Crystal & Space group & Method & Interband ε2 (1.25 eV) \\
\hline
CuMo$_{6}$Se$_{6}$ & C2/m, no. 12 & ML-r²SCAN+rVV10 & 3.64 \\
CaSn$_{6}$ & P4/nbm, no. 125 & ML-r²SCAN & 54.1 \\
BiAuSe & P3m1, no. 156 & ML-r²SCAN+rVV10 & 60 \\
Mg$_{2}$Pt$_{3}$Al$_{2}$ & R$\bar{3}$m, no. 166 & ML-r²SCAN & 23.7 \\
Sc$_{6}$HfIn & P4/mmm, no. 123 & ML-r²SCAN & 32.4 \\
Ta$_{6}$RhPd & Pm$\bar{3}$, no. 200 & ML-r²SCAN & 49.3 \\
SrYPt$_{4}$ & F$\bar{4}$3m, no. 216 & ML-r²SCAN & 27.8 \\
Ta$_{3}$V$_{3}$Ru$_{2}$ & R32, no. 155 & ML-r²SCAN & 49.4 \\